ML estimates for possibly hypothetical materials

ML-r2SCAN+rVV10 run on amorphous 56.2SnO₂-39.6WO₃-4.2P₂O₅ (mol%) (remark: a learned potential made the glass) finished: dens. = 5.9 g/cm3
ML-r2SCAN and HSE06 run on Ag1 Cu1 F6 (space group R3, No. 146) finished: electronic dielectric constant = 5.7
ML-r2SCAN+U+rVV10 run on Br1 In3 La5 (space group P6₃/mcm, No. 193) finished: ω_p = 1.5 eV
ML-DFT-HSE06 run on B8 Ca23 Hg1 O24 Sb8 (space group P6̄m2, No. 187), Ca vacancy (VCa) (remark: further charges may be stable) finished: ε(0/1-) − E_v = 0.1 eV
ML-DFT-HSE06 run on Ca2 Nd1 O6 Sb1 (space group P2₁/c, No. 14) (remark: 4f levels left out) finished: estimated bandgap = 5.5 eV
ML-DFT-r2SCAN run on Sn3BrO2F4 (space group Pm) finished: compression modulus = 31 GPa
ML-DFT-r2SCAN run on Hf4 S8 Sn1 (space group R3̄m, No. 166) finished: estimated bandgap = 0.0 eV
ML-DFT-r2SCAN run on Ir1 La2 O6 Zn1 (space group P2₁/c, No. 14) finished: compression modulus = 167 GPa
ML-r2SCAN+rVV10 run on InSb3S6 (space group P21/m) finished: ΔE_f = -0.4 eV per atom
ML-r2SCAN+rVV10 run on amorphous 60ZrO₂-40PbO (mol%) (remark: a learned potential made the glass) finished: Young's modulus = 67 GPa
ML-DFT-r2SCAN run on CaSi₂ contact on β-Ga₂O₃(010) finished: interface energy = -1.5 J m-2
ML-r2SCAN+U+rVV10 run on Br3 Cl15 Co3 Cs2 Cu3 Mg2 (space group P1̄, No. 2) finished: compression modulus = 24 GPa
ML-r2SCAN+D3 run on a-Si₁₀Ge₁₂S₆₅Te₁₃ (remark: a learned potential made the glass) finished: form. energy = -0.3 eV per atom
ML-r2SCAN+rVV10 run on Ba6Sn5Hg4S15F10 (space group Cmcm) finished: hole effective mass m_p* = 2.7 m₀
ML-r2SCAN with HSE06's shift run on a-La₁₀Si₇Sb₄₉Te₃₄ (remark: a learned potential made the glass; this method failed a lab check) finished: estimated band gap energy by the Tauc method = 0.6 eV
ML-DFT-r2SCAN run on Bi1 Ca4 Pd4(3 0 1) (space group I4/mmm, No. 139) finished: workfunction = 3.2 eV